Surrogate-model predictions

At the estimated r2SCAN+rVV10 level, scheelite-type CaWO4(001) covered by face-centered cubic Ni(100) (remark: this method failed a lab check: work of separation) shows a work of separation of 1.2 J/m².
According to estimated r2SCAN+rVV10, Nb2O5(100) with a RuAl(110) overlayer (remark: this method failed a lab check: a work of adhesion's change between two substrates) has a work of separation of 1.5 J/m².
At the estimated r2SCAN+rVV10 level, L21 Co2MnGe(100) covered by orthorhombic ZrPtGe(100) shows a work of separation of 4.5 J/m².
According to estimated r2SCAN+rVV10, scheelite-type CaZnF4(112) covered by fcc Cu(100) (remark: this method failed a lab check: work of separation) has a work of separation of 0.8 J/m².
At the estimated r2SCAN+rVV10 level, tetragonal Ba3In2O6(001) covered by hexagonal CaAgP(10-10) shows a work of separation of 1.2 J/m².
According to estimated r2SCAN+rVV10, B-terminated ReB2(0001) with a Cr(110) overlayer (remark: this method has passed no lab check, and failed one on pairs that react) has a work of separation of 4.4 J/m².
According to estimated r2SCAN+rVV10, P-3m1 Ta2C(01-11) on P-62m TaN(11-20) has a work of separation of 3.8 J/m².
At the estimated r2SCAN+rVV10 level, P42/mnm MgSb2O6(100) on Pnma BeAl2O4(010) shows a work of separation of 1.4 J/m².
According to estimated r2SCAN+rVV10, orthorhombic Ag2GeS3(010) covered by cubic K2O(111) has a work of separation of 0.5 J/m².
At the estimated r2SCAN+rVV10 level, Pm-3m TbZn(110) on Pnma Ni2Si(100) shows a work of separation of 3.5 J/m².
At the estimated r2SCAN+rVV10 level, hexagonal LaGa2(0001) covered by tetragonal FePt(001) shows a work of separation of 3.7 J/m².
According to estimated r2SCAN+rVV10, rhombohedral LaAlO3(10-14) covered by cubic CoSi2(110) (remark: this method failed a lab check: work of separation) has a work of separation of 1.7 J/m².
According to estimated r2SCAN+rVV10, cubic LaP(100) covered by orthorhombic BiTi8O7(010) (remark: this method failed a lab check: work of separation) has a work of separation of 1 J/m².
According to estimated r2SCAN+rVV10, tetragonal Mo5Si3(110) covered by tetragonal TiGa3(101) has a work of separation of 3.7 J/m².
According to estimated r2SCAN+rVV10, rhombohedral RbNdS2(10-14) covered by orthorhombic RuGa2(001) has a work of separation of 0.9 J/m².
At the estimated r2SCAN+rVV10 level, orthorhombic ScSi(010) covered by tetragonal Pt3Ge(211) shows a work of separation of 3.7 J/m².